Properties predicted by machine learning for real and hypothetical materials:

ML-r2SCAN run on LaRh5Si2 (Immm) finished: Fermi velocity vF (rms) = 4.23 ×10⁵ m/s
ML-r2SCAN run on Ba4Sc2Al3Zn18Pt3 (R-3m) finished: Fermi velocity vF (rms) = 3.57 ×10⁵ m/s
ML-r2SCAN run on NbMoSi2 (Amm2) finished: Fermi velocity vF (rms) = 4.27 ×10⁵ m/s
ML-r2SCAN run on Ca3Au2Zn3 (Cmcm) finished: Fermi velocity vF (rms) = 4.49 ×10⁵ m/s
ML-r2SCAN run on MgPdAg4 (F-43m) finished: Fermi velocity vF (rms) = 9.9 ×10⁵ m/s
ML-r2SCAN run on Sr4In3 (R-3) finished: Fermi velocity vF (rms) = 3.33 ×10⁵ m/s
ML-r2SCAN run on Ca2PdZn (R3m) finished: Fermi velocity vF (rms) = 6.59 ×10⁵ m/s
ML-r2SCAN run on Zr2Cu4Ir2B (R32) finished: Fermi velocity vF (rms) = 3.65 ×10⁵ m/s